Estimated by a model fitted to DFT

surrogate r²SCAN+rVV10 predicts that Pm-3m HfRu(110) on P21/c Pd7Se2(001) has a work per unit area to separate the interface into two free surfaces of 3.8 J/m2. surrogate r²SCAN+rVV10 gives cubic PbTe (110) covered by orthorhombic TiSi (001) (remark: this method failed a lab check: work of separation) a work per unit area to separate the interface into two free surfaces of 1.2 J/m2. surrogate r²SCAN+rVV10 gives hexagonal WN (10$\bar{1}$0) covered by cubic LaPd$_{3}$ (110) a work per unit area to separate the interface into two free surfaces of 2.2 J/m2. surrogate r²SCAN+rVV10 gives tetragonal Ca$_{4}$Sb$_{2}$O (001) covered by rhombohedral BiFeO$_{3}$ (11$\bar{2}$0) a work per unit area to separate the interface into two free surfaces of 1.2 J/m2. surrogate r²SCAN+rVV10 gives hexagonal CuScO$_{2}$ (10$\bar{1}$0) covered by tetragonal AgGaTe$_{2}$ (103) a work per unit area to separate the interface into two free surfaces of 0.6 J/m2. surrogate r²SCAN+rVV10 predicts that orthorhombic DyCl$_{3}$ (001) covered by cubic HoNiSb (110) has a work per unit area to separate the interface into two free surfaces of 0.8 J/m2. surrogate r²SCAN+rVV10 predicts that cubic NaBr (100) covered by hexagonal Co (0001) (remark: this method failed a lab check: work of separation) has a work per unit area to separate the interface into two free surfaces of 0.5 J/m2. surrogate r²SCAN+rVV10 gives the Sr (001)/RuSi (110) interface (remark: this method has passed no lab check, and failed one on pairs that react) a reversible work per unit area to separate the interface into two free surfaces of 1.8 J/m2. surrogate r²SCAN+rVV10 gives cubic LuPd (111) covered by cubic CoSi$_{2}$ (111) a work per unit area to separate the interface into two free surfaces of 3 J/m2. surrogate r²SCAN+rVV10 gives rhombohedral RbLaO$_{2}$ (0001) covered by hexagonal Ti (0001) (remark: this method failed a lab check: work of separation) a work per unit area to separate the interface into two free surfaces of 0.4 J/m2. surrogate r²SCAN+rVV10 gives orthorhombic YAlO$_{3}$ (001) covered by cubic V (110) (remark: this method failed a lab check: work of separation) a work per unit area to separate the interface into two free surfaces of 2.3 J/m2. surrogate r²SCAN+rVV10 gives hexagonal LiPd (0001) covered by cubic ThN (111) a work per unit area to separate the interface into two free surfaces of 3.8 J/m2. surrogate r²SCAN+rVV10 gives hexagonal ScTe (10$\bar{1}$0) covered by rhombohedral Pt$_{3}$Te$_{4}$ (0001) a work per unit area to separate the interface into two free surfaces of 0.4 J/m2. surrogate r²SCAN+rVV10 gives cubic K$_{2}$Se (111) covered by hexagonal BN (0001) a work per unit area to separate the interface into two free surfaces of 0.2 J/m2. surrogate r²SCAN+rVV10 predicts that hexagonal SrCuAs (10$\bar{1}$0) covered by cubic KCl (110) has a work per unit area to separate the interface into two free surfaces of 0.4 J/m2. surrogate r²SCAN+rVV10 predicts that orthorhombic Bi$_{2}$GeO$_{5}$ (100) covered by rhombohedral B$_{13}$C$_{2}$ (01$\bar{1}$2) (remark: this method failed a lab check: work of separation) has a work per unit area to separate the interface into two free surfaces of 3.5 J/m2. surrogate r²SCAN+rVV10 predicts that cubic V$_{3}$Si (100) covered by orthorhombic PtGe$_{2}$ (010) has a work per unit area to separate the interface into two free surfaces of 3.3 J/m2. surrogate r²SCAN+rVV10 gives rhombohedral TlBiS$_{2}$ (10$\bar{1}$4) covered by orthorhombic BaMgF$_{4}$ (010) a work per unit area to separate the interface into two free surfaces of 0.5 J/m2. surrogate r²SCAN+rVV10 predicts that rhombohedral CaCO$_{3}$ (10$\bar{1}$4) covered by orthorhombic Rb$_{2}$PtS$_{2}$ (001) has a work per unit area to separate the interface into two free surfaces of 0.3 J/m2. surrogate r²SCAN+rVV10 gives orthorhombic SrY$_{2}$O$_{4}$ (001) covered by hexagonal ThNi$_{2}$ (0001) (remark: this method failed a lab check: work of separation) a work per unit area to separate the interface into two free surfaces of 1.4 J/m2. surrogate r²SCAN+rVV10 gives trigonal HfS$_{2}$ (0001) covered by orthorhombic BaCeO$_{3}$ (001) a work per unit area to separate the interface into two free surfaces of 0.5 J/m2. surrogate r²SCAN+rVV10 gives Fm-3m Pt(100) on Fm-3m Co(100) a work per unit area to separate the interface into two free surfaces of 5.1 J/m2. surrogate r²SCAN+rVV10 predicts that CoAl(110) on HfGeO4(001) (scheelite structure) (remark: this method failed a lab check: a work of adhesion's change between two substrates) has a reversible work per unit area to separate the interface into two free surfaces of 1.6 J/m2. surrogate r²SCAN+rVV10 predicts that Pb(111) on SnO2(100) (rutile structure) (remark: this method failed a lab check: a work of adhesion's change between two substrates) has a reversible work per unit area to separate the interface into two free surfaces of 0.7 J/m2. surrogate r²SCAN+rVV10 gives monoclinic HfSe$_{3}$ (001) covered by orthorhombic PtSi (101) (remark: this method failed a lab check: work of separation) a work per unit area to separate the interface into two free surfaces of 0.9 J/m2. surrogate r²SCAN+rVV10 predicts that Im-3m Fe(110) on Pm-3m TlBr(100) (remark: this method failed a lab check: work of separation) has a work per unit area to separate the interface into two free surfaces of 0.6 J/m2. surrogate r²SCAN+rVV10 gives hexagonal CdS (11$\bar{2}$0) covered by monoclinic BiVO$_{4}$ (11$\bar{1}$) a work per unit area to separate the interface into two free surfaces of 0.5 J/m2. surrogate r²SCAN+rVV10 predicts that TiN(001) on LiYF4(101) (scheelite structure) (remark: this method failed a lab check: a work of adhesion's change between two substrates) has a reversible work per unit area to separate the interface into two free surfaces of 0.6 J/m2. surrogate r²SCAN+rVV10 gives tetragonal CuBS$_{2}$ (101) covered by rhombohedral GeTe (11$\bar{2}$0) a work per unit area to separate the interface into two free surfaces of 1 J/m2. surrogate r²SCAN+rVV10 gives monoclinic Al$_{2}$O$_{3}$ (100) covered by tetragonal HgCdTe$_{2}$ (001) [zincblende (100)] a work per unit area to separate the interface into two free surfaces of 0.3 J/m2. surrogate r²SCAN+rVV10 predicts that 4H SiC (10$\bar{1}$0) covered by tetragonal SnO$_{2}$ (110) has a work per unit area to separate the interface into two free surfaces of 2.4 J/m2. surrogate r²SCAN+rVV10 predicts that TiO$_{2}$ (101) (I4$_{1}$/amd) covered by cubic CoSi$_{2}$ (110) (remark: this method failed a lab check: work of separation) has a work per unit area to separate the interface into two free surfaces of 1 J/m2.